Values estimated by a neural network for known or invented materials

[ML-r2SCAN meta-GGA] crystalline W3YN4/a-Al2O3 stack, with 2 interfacial O atoms per nm² (remark: a learned potential made the glass): work per unit area to separate the interface without relaxation = 2.56 J/m2
[ML-r2SCAN meta-GGA] crystalline HfV/a-HfO2 stack (remark: a learned potential made the glass): work per unit area to separate the interface without relaxation = 4.03 J/m2
[ML-r2SCAN meta-GGA] crystalline Mo3ScN4/a-HfO2 stack, with 7 interfacial O atoms per nm² (remark: a learned potential made the glass): work per unit area to separate the interface without relaxation = 3.78 J/m2
[ML-r2SCAN meta-GGA] largely disordered BaTi/a-Al2O3 stack (remark: a learned potential made the glass): work per unit area to separate the interface without relaxation = 3.03 J/m2